Compound & System & Theory & Frequency below which heat is carried (90%) [cm-1] \\
\hline
stannite-type Cu₂MgSnSe₄ & at 300 K & ML-r2SCAN+rVV10 & 66.1 \\